Crystal, Symmetry, Case, Functional, Remark, Result
monoclinic TiBTe6, C2/m, "B–Ti exchange defect, charge: 0", ML-r²SCAN+rVV10, -, ΔE for site exchange of a nearby atom pair 2.24 eV
NiAl(110) on RuO2(100), -, -, ML-r²SCAN+rVV10, this method failed a lab check, work of separation (WoS) 2.95 J/m2
hexagonal platinum, P63/mmc, isolated Se impurity, ML-r2SCAN meta-GGA, -, E_sol relative to the pure solute element 1.17 eV
Y2Au in contact with Si(111), -, -, ML-r²SCAN with HSE06 band edges, this method failed a lab check, Schottky barrier to the conduction band 0.24 eV
Rb2SeO4, Pnma, -, ML-HSE06 hybrid DFT, -, estimated bandgap energy 6.00 eV
film of WSe2(0001) on MoO3(100), -, -, ML-r²SCAN+rVV10 with HSE06 band edges, -, valence band offset Ev(WSe2) − Ev(MoO3) 2.95 eV
Na2GaAlSe4, I-4, -, ML-HSE06 hybrid DFT, -, estimated bandgap energy 3.31 eV
Sn in the Ru matrix (T = 900 K), -, -, ML-r2SCAN meta-GGA, -, ΔG_seg (bulk → GB) -0.68 eV